1. monoclinic SrVO₅P (space group C2/c, monoclinic): ML-r2SCAN+U T_MF 263 K
2. monoclinic Fe₂CdRbF₉ (space group P2₁/c, monoclinic): ML-r2SCAN+U T_MF 221 K